At the ML-r2SCAN level, Au4Ga3AlLa4 (space group No. 99) shows an imaginary part of the dielectric function at 633 nm of 20.
According to ML-r2SCAN, Au6PdMg (space group No. 225) has an imaginary part of the dielectric function at 633 nm of 9.
According to ML-r2SCAN, Cr2Sn5 (space group No. 2) has an imaginary part of the dielectric function at 633 nm of 29.
According to ML-r2SCAN, Ga2Ru3Hf (space group No. 164) has an imaginary part of the dielectric function at 633 nm of 15.
At the ML-r2SCAN level, WVSi (space group No. 8) shows an imaginary part of the dielectric function at 633 nm of 26.
According to ML-r2SCAN, ReTa3C2 (space group No. 99) has an imaginary part of the dielectric function at 633 nm of 22.
At the ML-r2SCAN level, NbCu2Sn (space group P4/mmm) shows an imaginary part of the dielectric function at 633 nm of 14.
According to ML-r2SCAN, Th4Zr2Bi4Ir (space group P6/mmm) has an imaginary part of the dielectric function at 633 nm of 21.
According to ML-r2SCAN, SnMn7Ge2 (space group No. 123) has an imaginary part of the dielectric function at 633 nm of 18.
According to ML-r2SCAN, Al2RhLi (space group No. 166) has an imaginary part of the dielectric function at 633 nm of 6.
According to ML-r2SCAN, Hf6AsN4 (space group Cmcm) has an imaginary part of the dielectric function at 633 nm of 20.
According to ML-r²SCAN+rVV10, Ba2La7As14Pd14Pt3 (space group No. 11) has an imaginary part of the dielectric function at 633 nm of 13.
At the ML-r2SCAN level, Al10Mg7 (space group No. 166) shows an imaginary part of the dielectric function at 633 nm of 28.
According to ML-r2SCAN, Ni4Ca2Si3As (space group No. 99) has an imaginary part of the dielectric function at 633 nm of 9.
According to ML-r2SCAN, TaB (space group No. 62) has an imaginary part of the dielectric function at 633 nm of 22.
According to ML-r2SCAN, Al11Co4 (space group No. 2) has an imaginary part of the dielectric function at 633 nm of 22.
At the ML-r2SCAN level, Ba2SrMg9 (space group R-3m) shows an imaginary part of the dielectric function at 633 nm of 12.
At the ML-r2SCAN level, CuNi4Y (space group No. 187) shows an imaginary part of the dielectric function at 633 nm of 22.
At the ML-r²SCAN+rVV10 level, HfZr3Nb2Te13 (space group Aea2) shows an imaginary part of the dielectric function at 633 nm of 10.
At the ML-r2SCAN level, Ga2In6Mg (space group No. 12) shows an imaginary part of the dielectric function at 633 nm of 19.
According to ML-r2SCAN, MgRu2Y3 (space group No. 123) has an imaginary part of the dielectric function at 633 nm of 15.
At the ML-r2SCAN level, VNb2TaGe8 (space group No. 190) shows an imaginary part of the dielectric function at 633 nm of 29.
At the ML-r2SCAN level, Cu6ScY (space group No. 25) shows an imaginary part of the dielectric function at 633 nm of 12.
At the ML-r2SCAN level, Ba2LiAgN (space group P4/mmm) shows an imaginary part of the dielectric function at 633 nm of 5.